KMgPbCl5 [C2/c] by ML-r2SCAN+U+rVV10 -> estimated E_g^SOC 3.67 eV
InRhSb [Pnma] by ML-r2SCAN meta-GGA -> B/G ratio 2.92
FeAu3Pt2 [P21/m] by ML-r2SCAN meta-GGA -> spin polarization at the Fermi level -28 %
Bi2SnS4 [C2/m] by ML-r2SCAN shifted to the HSE06 gap+SOC -> RI (long-wavelength limit) 4.12